# Values estimated by a neural network

With ML-r2SCAN+rVV10, we obtain for C8H20LuLiO4 (P2_12_12, #18) a Debye temperature (Θ_D) of 308 K. Calculations on HfAgSn2S5 (Cmc2_1, #36) with ML-r²SCAN yield a Debye temperature (Θ_D) of 208 K. With ML-r²SCAN, we obtain for Sc2SiTe (Cmcm) a Debye temperature (Θ_D) of 370 K. Calculations on RuMn8Nb3 (P3m1, #156) with ML-r²SCAN yield a Debye temperature (Θ_D) of 457 K. Calculations on Sr4Ca3O7 (Immm, #71) with ML-r²SCAN yield a Debye temperature (Θ_D) of 505 K. With ML-r²SCAN, we obtain for Au3Pt2Ag13Sc15Sr3 (P2/m, #10) a Debye temperature (Θ_D) of 232 K. With ML-r²SCAN, we obtain for Ag4Ti2Sc (I4/mmm, #139) a Debye temperature (Θ_D) of 301 K. Calculations on PdSc3Si3 (Pnma, #62) with ML-r²SCAN yield a Debye temperature (Θ_D) of 519 K. With ML-r²SCAN, we obtain for Zn3Au2Pt2 (Amm2, #38) a Debye temperature (Θ_D) of 226 K. With ML-r²SCAN, we obtain for Sr3Ga10Fe9Ni2 (F-43m) a Debye temperature (Θ_D) of 350 K. Calculations on Y2InAl3 (Cm) with ML-r²SCAN yield a Debye temperature (Θ_D) of 388 K. Calculations on K3F4 (I-42d, #122) with ML-r²SCAN yield a Debye temperature (Θ_D) of 281 K. Calculations on Zr4VNi4P4 (I4/m) with ML-r²SCAN yield a Debye temperature (Θ_D) of 525 K. Calculations on La4As2TeS (P2/m, #10) with ML-r2SCAN+rVV10 yield a Debye temperature (Θ_D) of 276 K. With ML-r²SCAN, we obtain for La4Hf2Co4As4O5 (P1) a Debye temperature (Θ_D) of 337 K. With ML-r²SCAN, we obtain for La3MnInS7 (P63) a Debye temperature (Θ_D) of 278 K.